Output of a DFT surrogate for possibly hypothetical materials (not simulated directly).

GaSb<sub>3</sub>Te<sub>6</sub> (Cm, No. 8) by ML-r2SCAN+rVV10 → F<sub>vib</sub> including zero-point energy at 200 K -24.3 meV atom⁻¹
HfNiPdZn (I-4m2, No. 119) by ML-DFT-r2SCAN → width of the energy range where the principal components of Re ε differ in sign 0.000 eV
LaSc2Sn3 (P4/mmm) by ML-DFT-r2SCAN → optical reflectivity R at 550 nm 51.3 %
SrGa2O4 (Cc) by ML-DFT-r2SCAN → mean vibrational frequency 345 cm⁻¹